{"formula": "double perovskite Sr2DyNbO6", "case": "Zr dopant on a Dy site, optimal growth conditions for forming the defect", "xc": "ML-r²SCAN with HSE06 band edges", "remark": "further charges may be stable", "defect formation energy E^f for a mid-gap Fermi level [eV]": -1.70}
{"formula": "a-HfO2 covered by Cu3Pt", "xc": "ML-r2SCAN", "remark": "a learned potential made the glass", "W_sep (unrelaxed) [J/m²]": 1.49}
{"formula": "Ag2Cu(SeO3)2", "sg": "C2/m", "xc": "ML-r²SCAN+U", "electron effective mass m* [m₀]": 12.3}
{"formula": "Sn2SiS4", "sg": "P21/c", "case": "H in an interstitial position, optimal growth conditions for forming the defect", "xc": "ML-r²SCAN+rVV10 with HSE06 band edges", "remark": "further charges may be stable", "defect formation energy E^f for a mid-gap Fermi level [eV]": 1.28}
{"formula": "Ba3Ga3NbGe2O14", "sg": "P321", "xc": "ML-r2SCAN", "static ε_r": 13.0}
{"formula": "a-HfO2 covered by NbRu", "xc": "ML-r2SCAN", "remark": "a learned potential made the glass; this method failed a lab check", "EWF [eV]": 3.93}
{"formula": "tetragonal HgI2(001) on top of tetragonal SnO2(101)", "xc": "ML-r²SCAN+rVV10 with HSE06 band edges", "valence band discontinuity ΔE_v (positive if higher in HgI2) [eV]": 1.76}
{"formula": "Sn(100) on a ZrO2(111) (baddeleyite structure) substrate", "xc": "ML-r²SCAN+rVV10 with HSE06 band edges", "Schottky barrier Φ_n [eV]": 1.23}
{"formula": "Zn4Cd3HgAs16", "sg": "P1", "xc": "ML-r²SCAN+rVV10", "predicted energy band gap [eV]": 0.70}
{"formula": "CaIn2Sb2", "sg": "P63/mmc", "case": "Sb-site vacancy, optimal growth conditions for forming the defect", "xc": "ML-r²SCAN with HSE06 band edges", "remark": "further charges may be stable", "defect formation energy E^f for a mid-gap Fermi level [eV]": 1.43}
{"formula": "amorphous Ta0.9Si0.1O2.45 on InGaAs2", "xc": "ML-r²SCAN with hybrid band edges", "remark": "a learned potential made the glass; this method failed a lab check", "conduction band offset (barrier for electrons) [eV]": 2.05}
{"formula": "HgBeTe2", "sg": "I-42d", "case": "native Te interstitial", "xc": "ML-r²SCAN with HSE06 band edges", "remark": "further charges may be stable", "ε(1+/0) − E_v [eV]": 0.42}
{"formula": "bilayer GaGeTe", "xc": "ML-r²SCAN+rVV10", "remark": "this method failed a lab check", "separation work [J/m²]": 0.251}
{"formula": "Nd8Cr7SbO24", "sg": "P-1", "xc": "ML-r²SCAN+U", "remark": "without LO-TO splitting", "highest-frequency Γ mode without LO–TO splitting [cm⁻¹]": 693}
{"formula": "amorphous Sn30Te36Se34 (at.%)", "xc": "ML-r²SCAN with HSE06's shift", "remark": "a learned potential made the glass; this method failed a lab check", "predicted optical band gap (Tauc) [eV]": 0.56}
{"formula": "Ba2CdMnSe4", "sg": "P2/m", "xc": "ML-r2SCAN", "electron effective mass m* [m₀]": 0.32}
{"formula": "C16H15ClN4O2", "sg": "P-1", "case": "temperature: 300", "xc": "ML-r2SCAN", "mean κ_lat at 300 K with no phonon–isotope scattering (r2SCAN phonon BTE) [W/mK]": 1.48}
{"formula": "ZnAl2ZrN4", "sg": "Pc", "xc": "ML-r2SCAN", "static ε_r": 11.5}
{"formula": "sodium aurate", "sg": "P21/c", "case": "native Na interstitial", "xc": "ML-HSE06", "remark": "further charges may be stable", "ε(1+/0) − E_v [eV]": 2.44}
{"formula": "Sc4AgSe3", "sg": "R3m", "xc": "ML-r2SCAN", "ħω_p [eV]": 2.47}
{"formula": "AlGaN2(0001) with a BaGe overlayer", "xc": "ML-r2SCAN", "γ_int [J/m²]": 1.32}
{"formula": "Nb11V4", "sg": "P42/mnm", "case": "(110) surface plane", "xc": "ML-r2SCAN", "specific surface energy [J/m²]": 2.43}
{"formula": "TiV5C3", "sg": "C2/m", "case": "(10-1) surface plane", "xc": "ML-RPBE", "DFT-RPBE adsorption energy E_ads of S [eV]": -3.33}
{"formula": "AgLi2AsSe4", "sg": "P-1", "case": "Ag-on-Li antisite, optimal growth conditions for forming the defect", "xc": "ML-r²SCAN with HSE06 band edges", "remark": "further charges may be stable", "defect formation energy E^f for a mid-gap Fermi level [eV]": 0.03}
{"formula": "GaN(000-1) with an YCu2 overlayer", "xc": "ML-r2SCAN", "γ_int [J/m²]": 0.37}
{"formula": "amorphous As46Ga9Al10Se26Te9", "xc": "ML-HSE06", "remark": "a learned potential made the glass", "predicted electronic band gap ignoring tail states [eV]": 1.90}
{"formula": "Cs2Te3", "sg": "Cmc21", "case": "Te vacancy, in the growth that favours it most", "xc": "ML-r²SCAN+rVV10 with HSE06 band edges", "remark": "further charges may be stable", "defect formation energy E^f for a mid-gap Fermi level [eV]": 0.51}
{"formula": "film of C49 ZrSi2(010) on β-BiF3(100)", "xc": "ML-r²SCAN+rVV10 with HSE06 band edges", "remark": "this method failed a lab check", "Schottky barrier Φ_n [eV]": 1.61}
{"formula": "cubic GaSb(100)/hexagonal YCuO2(11-22) junction, lattice match 2", "xc": "ML-r²SCAN+rVV10", "remark": "this method failed a lab check", "interface separation energy [J/m²]": 1.21}
{"formula": "Ag2PtCl6", "sg": "P21", "xc": "ML-r²SCAN+rVV10", "electron effective mass m* [m₀]": 2.20}
{"formula": "amorphous Si76Mg24 oxide", "xc": "ML-HSE06", "remark": "a learned potential made the glass", "predicted bandgap energy with band tails included [eV]": 5.60}
{"formula": "amorphous Si52Al26Ta22 oxynitride with 30% N", "xc": "an ML model of a learned potential", "density ρ [g cm⁻³]": 4.02}